Machine-learning estimates, not calculations

Crystal & Case & Functional & Result \\
\hline
wurtzite gallium(III) nitride & pair made of a Ge atom occupying a Ga lattice site and the Ga self-interstitial & surrogate HSE06 & binding energy of the complex for Fermi energy at mid-gap (> 0 is attractive) -1.02 eV \\
monoclinic hafnia & pair made of a Re atom occupying a Hf lattice site and a W atom occupying a Hf lattice site & estimated HSE06 & binding energy of the complex for Re$_\text{Hf}^{•}$ + W$_\text{Hf}^{×}$ ⇌ (Re$_\text{Hf}$–W$_\text{Hf}$)$^{•}$ (> 0 is attractive) 0.12 eV \\